Surrogate-model predictions

## m-HfO₂, La–As complex (La_Hf–As_O)
estimated hybrid DFT (HSE06) results
remark: shallow levels aren't counted
ε(+2/+1) − E_v: 2.31 eV